Learned estimates of DFT results (not simulated directly):

PtGe29N40 in P1
functional: ML-r2SCAN0
density: 5.80 g/cm³